Estimates, from a fitted model

# ML-estimated band gap [electron-volts]
In0.74Al0.26N = 1.8
CCl3Li5N2Sn = 3.2
Ba0.43Sr0.57F2 = 10.4
Na0.8Tl0.2ScSe2 = 1.8
Cs2SnBr3Cl3 = 3.5
Al3SbP2 = 1.9
Cs2AgIn(IBr2)2 = 2.4
Mn1.95Cd0.05P2O7 = 5.7
K2SrV2CuO8 = 2.0
Sb2H4VF16 = 3.1
Rb2Nb2Tl2S14Se5 = 1.7
LaBr0.15Cl0.85O = 5.6
RbInGe2Se6 = 2.2
Br2GaKO3Zn2 = 5.2
TbIn3B4O12 = 4.9
Si0.98Sn0.02Se2 = 1.8